Values estimated by a neural network for real and hypothetical materials

ML-r²SCAN gives Fr$_{5}$O$_{6}$At [C2/m] a static dielectric constant of 12.6.
ML-r2SCANh predicts that Bi$_{2}$Mo$_{2}$O$_{5}$(MoO$_{3}$)$_{2}$ [P2$_{1}$/c] has a static dielectric constant of 28.0.